crystal, symmetry, case, functional, remark, result
Zn2Ni2GeIr2O12, "P-31c, no. 163", -, ML-r2SCAN+U, -, shear modulus 66 GPa
Mn3CuPo4, "P-42m, no. 111", -, ML-r2SCAN, -, plasma frequency 1.62 eV
melt-quenched amorphous TeHfNbOx (Te:Hf:Nb = 44:42:14), -, -, ML-r2SCAN+rVV10, a learned potential made the glass, formation energy -2.44 eV/atom
Im-3m V(110)/I-42d CuGaS2(110) junction, -, -, ML-r2SCAN+rVV10, this method failed a lab check, work of separation 2.98 J/m²
W2RuB6, "Cmcm, no. 63", -, ML-r2SCAN, -, plasma frequency 4.04 eV
VPt on CdS(0001), -, -, ML-r2SCAN, -, interface energy 0.72 J/m²
Gd2S2O9, "Cmm2, no. 35", -, ML-r2SCAN, -, estimated band gap 4.78 eV
RbNb3W2O14, "P-3m1, no. 164", -, ML-HSE06, -, formation energy -2.45 eV/atom
Tl3VS2O2(111) surface, "P-1, no. 2", from the bulk band edges, ML-r2SCAN, -, ionization potential 5.25 eV
Sr3Y(CN2)2F5, "Cm, no. 8", "Sr(i) migration, ion charge: 2, path: the easiest", ML-r2SCAN on a learned potential's paths, -, migration barrier 0.97 eV
Sr5Cr2N7, "P-1, no. 2", -, ML-r2SCAN, without LO-TO splitting, highest zone-center phonon 906 cm-1
ordered SrCaBi2Te2.5S2.5(101) surface, "I-4, no. 82", -, ML-r2SCAN+rVV10, -, ionization potential 5.22 eV
ordered GeSe0.5S0.5, "R3m, no. 160", -, ML-r2SCAN+rVV10, -, electron effective mass 0.37 m_e
Cmcm Pd3S(001) on P-3m1 CaZn2As2(10-11), -, -, ML-r2SCAN+rVV10 with HSE06 band edges, this method failed a lab check, electron barrier 1.05 eV
TiNb3Ga2N2, "P6_3, no. 173", -, ML-PBEsol, -, resistivity at 300 K 42.3 μΩ cm
P6/mmm SrPd5(10-10) on P4/nmm Ba2OTe(001), -, -, ML-r2SCAN+rVV10 with HSE06 band edges, this method failed a lab check, electron barrier 0.92 eV
amorphous Al48Si25Sr14La13 oxide, -, -, ML-r2SCAN, a learned potential made the glass, formation energy -3.22 eV/atom
YPt2 on AlGaAs2(110), -, -, ML-r2SCAN with HSE06 band edges, this method failed a lab check, electron barrier 0.84 eV
Ba2Sr2Mg2Al3In4Pd2, "P-4m2, no. 115", -, ML-r2SCAN, -, formation energy -0.49 eV/atom
amorphous Si82Ti18 oxynitride with 33% N, -, -, ML-r2SCAN with HSE06's shift, a learned potential made the glass; this method failed a lab check, estimated Tauc gap 3.66 eV
BeCu on GaN(10-10), -, -, ML-r2SCAN, -, interface energy 0.73 J/m²
Ba3YAlGeO8, Pc, temperature: 300, ML-r2SCAN, -, mean lattice thermal conductivity with one isotope of each element at 300 K by the Boltzmann equation in r2SCAN 1.30 W/(m K)
CePtSb, "P6_3mc, no. 186", -, ML-HSE06, -, estimated band gap 0.00 eV
Ni2InSn(001) surface, "Pmm2, no. 25", -, ML-r2SCAN, -, surface energy 1.16 J/m2
"InAs/In0.625Ga0.375As0.6875Sb0.3125 interface, pseudomorphic on InAs(001)", -, -, ML-HSE06 + SOC, this method failed a lab check, hole barrier from the first layer into the second -0.29 eV
melt-quenched amorphous HfBaLaOx (Hf:Ba:La = 48:41:11), -, -, ML-r2SCAN+rVV10, a learned potential made the glass, density 7.01 g/cm³
"melt-quenched amorphous Ge–As–Te–Se (9 at.% Ge, 23 at.% As, 8 at.% Te and 60 at.% Se)", -, -, an ML model of a learned potential, -, density 4.27 g/cm³
La3CuSbTe2O10, "P2/m, no. 10", -, ML-HSE06, -, estimated band gap 1.85 eV
GaSbTe2, "Pnma, no. 62", T/K = 300, ML-r2SCAN, -, isotopically pure lattice thermal conductivity 1.42 W/(m K)
Pb4(CS3)Cl6·H2S, "P2_1/m, no. 11", -, ML-r2SCAN and r2SCAN+rVV10, -, electronic permittivity 5.11
Sr6Y2O, "Fm-3m, no. 225", -, ML-r2SCAN, -, estimated band gap 0.00 eV
Co2Sb3(10-14) surface, "R-3c, no. 167", -, ML-r2SCAN, -, adsorption energy of H by r2SCAN -0.07 eV